Machine-learning estimates, not calculations

Calculations on a LiH (100)/SiSe₂ (110) stack with ML-predicted r2SCAN+rVV10 yield a work of separation of 0.2 J/m².

Calculations on an Al₄C₃ (0001)/BaF₂ (111) stack with ML-predicted r2SCAN+rVV10 yield a work of separation of 0.6 J/m².

Calculations on a Cu (111)/RbHoS₂ (112̄0) stack with ML-predicted r2SCAN+rVV10 (remark: this method failed a lab check: work of separation) yield a work of separation of 1.1 J/m².

Calculations on Im-3m Fe(100) on Pm-3m NbRh3(100) with ML-predicted r2SCAN+rVV10 yield a work of separation of 4.7 J/m².

Calculations on a PdGe (101)/Nb₄N₅ (100) stack with ML-predicted r2SCAN+rVV10 yield a work of separation of 1.8 J/m².

Calculations on a PtSe₂ (0001)/BiCuS₂ (001) stack with ML-predicted r2SCAN+rVV10 (remark: this method failed a lab check: work of separation) yield a work of separation of 0.5 J/m².

With ML-predicted r2SCAN+rVV10, we obtain for Pm-3m BaNbO3(100) on I-42m Cu2CdSiTe4(001) (remark: this method failed a lab check: work of separation) a work of separation of 1 J/m².

With ML-predicted r2SCAN+rVV10, we obtain for P42/mnm SnO2(100) on Pnma CaZrO3(001) a work of separation of 2.4 J/m².

Calculations on a cubic HfO₂ (111)/cubic BN (110) stack with ML-predicted r2SCAN+rVV10 yield a work of separation of 1.4 J/m².

With ML-predicted r2SCAN+rVV10, we obtain for Im-3m Nb(110) on F-43m InP(111)B (remark: this method failed a lab check: work of separation) a work of separation of 3.4 J/m².

Calculations on a Nb₅Te₄ (100)/ZrW₂ (110) stack with ML-predicted r2SCAN+rVV10 yield a work of separation of 2.1 J/m².

With ML-predicted r2SCAN+rVV10, we obtain for Im-3m Na(100) on Pm-3m TmAu(110) a work of separation of 0.9 J/m².

With ML-predicted r2SCAN+rVV10, we obtain for a MoSi₂ (001)/BaS₃ (001) stack (remark: this method failed a lab check: work of separation) a work of separation of 1.3 J/m².

Calculations on a ZrSi (010)/Ti₂O (0001) stack with ML-predicted r2SCAN+rVV10 yield a work of separation of 4.4 J/m².

With ML-predicted r2SCAN+rVV10, we obtain for a CoPt (100)/Si (100) stack (remark: this method failed a lab check: work of separation) a work of separation of 4 J/m².

Calculations on a FePt (001)/SrNbO₃ (101) stack with ML-predicted r2SCAN+rVV10 yield a work of separation of 3 J/m².

With ML-predicted r2SCAN+rVV10, we obtain for a Ti₃O (101̄0)/HfH₂ (112) stack a work of separation of 3 J/m².

With ML-predicted r2SCAN+rVV10, we obtain for a TiSe (101̄0)/LaMg₃ (110) stack a work of separation of 1.4 J/m².

With ML-predicted r2SCAN+rVV10, we obtain for a PbS (111)/SrIn₂P₂ (0001) stack a work of separation of 0.8 J/m².

Calculations on a LaTe (100)/Tl (0001) stack with ML-predicted r2SCAN+rVV10 yield a work of separation of 0.9 J/m².

With ML-predicted r2SCAN+rVV10, we obtain for a TiTc (100)/Hf (101̄1) stack a work of separation of 5.8 J/m².

Calculations on a Ta (110)/NbSi₂ (0001) stack with ML-predicted r2SCAN+rVV10 (remark: this method has passed no lab check, and failed one on pairs that react) yield a work of separation of 5 J/m².

Calculations on R-3m Pt2Te3(0001) on I4/mcm Hf2Ge(112) with ML-predicted r2SCAN+rVV10 yield a work of separation of 1.9 J/m².

With ML-predicted r2SCAN+rVV10, we obtain for a Nb₃S₄ (101̄0)/rhombohedral Al₂O₃ (011̄2) stack (remark: this method failed a lab check: work of separation) a work of separation of 1.3 J/m².

Calculations on a TiTe₂ (0001)/TeO₂ (110) stack with ML-predicted r2SCAN+rVV10 (remark: this method failed a lab check: work of separation) yield a work of separation of 0.2 J/m².

Calculations on a Nb₂C (100)/Ba₂HfS₄ (001) stack with ML-predicted r2SCAN+rVV10 (remark: this method failed a lab check: work of separation) yield a work of separation of 1.9 J/m².

With ML-predicted r2SCAN+rVV10, we obtain for a PdTe (101̄1)/Hf₂Ge (101) stack a work of separation of 2.6 J/m².

Calculations on a TbHg (110)/ScAl₃ (110) stack with ML-predicted r2SCAN+rVV10 yield a work of separation of 2.2 J/m².

With ML-predicted r2SCAN+rVV10, we obtain for a GeS (100)/wurtzite CuI (101̄0) stack a work of separation of 0.4 J/m².

Calculations on Fm-3m ThN(100) on Fdd2 Y3Ge5(011) with ML-predicted r2SCAN+rVV10 yield a work of separation of 1.8 J/m².

With ML-predicted r2SCAN+rVV10, we obtain for an Ir (110)/As (0001) stack a work of separation of 2.3 J/m².

Calculations on Pa-3 MgSe2(100) on F-43m InSb(100) with ML-predicted r2SCAN+rVV10 yield a work of separation of 0.7 J/m².